Machine-learning estimates, not calculations

According to surrogate HSE06, a Cu–Ti defect pair (CuHf–TiHf) in ferroelectric orthorhombic hafnia (remark: shallow levels aren't counted) has a charge-state transition level (0/-) referenced to the VBM of 0.98 eV.
At the ML-HSE06 level, a Ge–Ta defect pair (GeGa–TaGa) in wurtzite gallium nitride (remark: shallow levels aren't counted) shows a charge-state transition level (2+/+) referenced to the VBM of 2.51 eV.